Estimates from a network trained on simulations for materials that may not exist

compound; space group; system; method; remark; result
wolfram; Pm-3n; dilute Ge impurity; ML-DFT-r2SCAN; -; enthalpy of dissolution of the solute from its elemental form 0.83 eV
Rb3CoCl5; I4/mcm; -; ML-r²SCAN+U+rVV10; -; hole eff. mass 7.2 m_0
bilayer I2SO6; -; -; ML-r²SCAN+rVV10; this method failed a lab check; work of separation W_sep 0.294 J m⁻²
film of crystalline W3Ir on amorphous SiO2; -; -; ML-DFT-r2SCAN; a learned potential made the glass; unrelaxed W_sep 1.72 J m⁻²
TiNi2Ga/diamond(110) contact; -; -; ML-r²SCAN with HSE06 band edges; this method failed a lab check; barrier height ΦBn 4.31 eV
La2ZnPtO6; P2_1/c; Pt(Zn) center; ML-DFT-HSE06; further charges may be stable; transition level ε(0/−) measured from the VBM 2.91 eV
NbS2–monolayer α-In2Se3 (tetrahedral In down) interface; -; -; ML-r²SCAN+rVV10 with HSE06 band edges; this method failed a lab check; barrier height ΦBn 1.38 eV
Zr5Sb3As; P6_3/mcm; -; ML-DFT-r2SCAN; -; bulk modulus K 120 GPa
CaPtH3; Pm-3m; -; ML-DFT-r2SCAN; -; enthalpy of formation -0.60 eV atom⁻¹
Zn0.1875Cd0.8125Se/In0.75Ga0.25As0.5P0.5 on InP(001); -; -; ML-HSE06+SOC; this method failed a lab check; valence-band edge of Zn0.1875Cd0.8125Se above that of In0.75Ga0.25As0.5P0.5 -0.55 eV
CsCdScF6; P2_1; -; ML-DFT-r2SCAN; -; static k value 7.8
non-crystalline Al2O3-Y2O3-SiO2-Ta2O5 (34.7 mol% SiO2, 19.8 mol% Y2O3 and 10.7 mol% Ta2O5, balance Al2O3); -; -; ML-DFT-HSE06; a learned potential made the glass; predicted energy gap including band tails 5.31 eV
palmierite-type Ba3V2O8(01-12) deposited on TiO2(100) [P4_2/mnm]; -; -; ML-r²SCAN+rVV10 with HSE06 band edges; -; valence-band edge of Ba3V2O8 above that of TiO2 -0.04 eV
Mg5Hf2Ga; I4_1md; (107) surface plane; ML-DFT (LDA); -; vacuum work function 4.00 eV
CaPb2IrO6; C2/m; -; ML-DFT-PBEsol; -; bulk modulus K 119 GPa
Cs2MgAl2H3F7; P-1; -; ML-DFT-r2SCAN; -; bulk modulus K 34.2 GPa
TlYIn2Br6; P3m1; -; ML-r²SCAN+rVV10; -; electron effective mass m* 1.00 m_0
SrMgSi2O6; C2/c; Al(Si) center; ML-DFT-HSE06; further charges may be stable; transition level ε(0/−) measured from the VBM 1.38 eV
AlSr on amorphous Al2O3; -; -; ML-DFT-r2SCAN; a learned potential made the glass; unrelaxed W_sep 1.93 J m⁻²
CaUSb; P4/nmm; -; ML-DFT-r2SCAN; -; shear elastic modulus 30.2 GPa
film of Pt3Lu on amorphous HfO2; -; -; ML-DFT-r2SCAN; "a learned potential made the glass; this method failed a lab check"; metal gate effective work function 4.44 eV
Ba2AgGaS4; P2_1/c; (10-1) surface plane; ML-DFT-r2SCAN; -; surface energy γ 0.43 J m⁻²
MgBeB4S4O4; Pm-3m; -; ML-DFT-HSE06; -; predicted VBM–CBM gap 3.98 eV
NbSbO4; P2/c; 300 K; ML-r²SCAN+U; -; lattice thermal conductivity κ_pure of isotopically pure material 2.83 W/m-K